Within ML-r2SCAN+rVV10 with HSE06 band edges, the rhombohedral TlBiTe2(10-14)/cubic ZrO2(110) interface, lattice match 2 is found to have a valence band offset ΔE_v (positive if lower in ZrO2) of 2.9 eV.